Li₃Ag₁₄ICl₁₈ (space group Cm) | ML-DD-RSH-CAM with spin-orbit coupling | estimated electronic band gap: 2.96 eV
GaRh₅S₈ (space group F4̄3m) | ML-HSE06 | estimated electronic band gap: 0.03 eV
TiSeS (space group F4̄3m) | ML-HSE06 | estimated electronic band gap: 0.27 eV
MgGeSeO6 (space group P-31c) | ML-HSE06 | estimated electronic band gap: 4.70 eV
Si₉O₁₇Te (space group P2₁) | ML-GW (G0W0 from r2SCAN) | estimated electronic band gap: 6.66 eV
LiCa₂CuSeS₂ (space group R3m) | ML-HSE06 | estimated electronic band gap: 2.63 eV
NaCdVO₄ (space group Pnma) | ML-HSE06 | estimated electronic band gap: 4.76 eV
C11H12ClN3Se2 (space group P-1) | ML-HSE06 | estimated electronic band gap: 2.95 eV
Ag₂W₅Se₆S₄O₂ (space group C2/m) | ML-HSE06 | estimated electronic band gap: 1.31 eV
La₃Ge₂Si (space group Cmcm) | ML-HSE06 | estimated electronic band gap: 0.00 eV
Zr3Be2B4 (space group P-62m) | ML-HSE06 | estimated electronic band gap: 0.00 eV
In₄Te (space group I4/m) | ML-HSE06 | estimated electronic band gap: 0.00 eV
NiPt₂Se₆ (space group C2/m) | ML-HSE06 | estimated electronic band gap: 0.00 eV
CuNi3Hg3Te6 (space group P1) | ML-HSEsol | estimated electronic band gap: 0.00 eV
Tl₂O₂ (space group Immm) | an ML model of an optimally tuned hybrid with spin-orbit coupling | estimated electronic band gap: 1.52 eV
Al₂Te₂S (space group Cmc2₁) | ML-DD-r2SCANH with spin-orbit coupling | estimated electronic band gap: 3.07 eV
TiOBr (space group Pmmn) | ML-HSE06 | estimated electronic band gap: 2.27 eV
SrZrNSF (space group P4/nmm) | ML-GW (G0W0 from r2SCAN) | estimated electronic band gap: 2.64 eV
RbKZn₂As₂ (space group P2₁2₁2₁) | ML-HSE06 | estimated electronic band gap: 1.15 eV
Pt₂TiO₃ (space group C2/m) | ML-HSE06 | estimated electronic band gap: 0.00 eV
Ba₄PaS₆ (space group R3̄c) | ML-HSE06 | estimated electronic band gap: 1.96 eV
BeInGaAs2S (space group Cm) | ML-HSE06 | estimated electronic band gap: 1.66 eV
(NH4)2HgF4·2H2O (space group C2/c) | ML-HSE06 | estimated electronic band gap: 4.75 eV
KV2AsO8 (space group C2/m) | ML-HSE06 | estimated electronic band gap: 4.07 eV
TlAs4O6I (space group P6/mmm) | ML-HSE06 | estimated electronic band gap: 3.67 eV
Ba(PF₆)₂ (space group Pm3̄m) | ML-HSE06 | estimated electronic band gap: 9.66 eV
TlNpO2(CO3) (space group P63/mmc) | ML-HSE06 | estimated electronic band gap: 4.03 eV
Cs₈Ca₃Be₄GeCl₂₄ (space group P1) | ML-HSE06 | estimated electronic band gap: 5.28 eV
Ca₂₇Te₂S₂₅ (space group Immm) | ML-HSE06 | estimated electronic band gap: 2.69 eV
PbPd₂O₆ (space group R3̄m) | ML-HSE06 | estimated electronic band gap: 2.31 eV
NaLa₃Nb₂O₈F₄ (space group P1̄) | ML-HSE06 | estimated electronic band gap: 5.41 eV
Ca4Sn11IrO16 (space group P-1) | ML-HSE06 | estimated electronic band gap: 1.42 eV